Machine-learning estimates, not calculations

Ta₂B(001) grown on NbIr(100) was studied in estimated r2SCAN+rVV10, where its work of separation equals 5.78 J/m2.
Ti₂GaC(0001) grown on As₂Te₃(100) was studied in estimated r2SCAN+rVV10 (remark: this method failed a lab check: work of separation), where its work of separation equals 3.29 J/m2.
Hf₃Ge₂(100) grown on Bi₂Al₄O₉(010) was studied in estimated r2SCAN+rVV10 (remark: this method failed a lab check: work of separation), where its work of separation equals 2.16 J/m2.
Within estimated r2SCAN+rVV10, HfTe₃(001) grown on As₂S₃(010) (remark: this method failed a lab check: work of separation) is found to have a work of separation of 0.24 J/m2.
LaMg₃(100) grown on LaBi(100) was studied in estimated r2SCAN+rVV10, where its work of separation equals 1.19 J/m2.
Within estimated r2SCAN+rVV10, Ti₃Ge(110) grown on ScTaO₄(110) (remark: this method failed a lab check: work of separation) is found to have a work of separation of 1.77 J/m2.
P63/mmc Zr3Al3C5(0001) on P63mc GaN(0001)A was studied in estimated r2SCAN+rVV10 (remark: this method failed a lab check: work of separation), where its work of separation equals 4.46 J/m2.
Within estimated r2SCAN+rVV10, Pnma NiSi(001) on I-42d CuBSe2(103) (remark: this method failed a lab check: work of separation) is found to have a work of separation of 1.46 J/m2.
YNi₂(111) grown on MgAl₂Se₄(0001) was studied in estimated r2SCAN+rVV10 (remark: this method failed a lab check: work of separation), where its work of separation equals 1.16 J/m2.
Within estimated r2SCAN+rVV10, Pd₂Ge(101̄0) grown on BaAl₂Te₄(100) (remark: this method failed a lab check: work of separation) is found to have a work of separation of 0.78 J/m2.
NdOCl(001) grown on LaCuO₂(011̄2) was studied in estimated r2SCAN+rVV10, where its work of separation equals 0.65 J/m2.
Within estimated r2SCAN+rVV10, TaSb₂(101̄) grown on LuIr₂(111) is found to have a work of separation of 2.33 J/m2.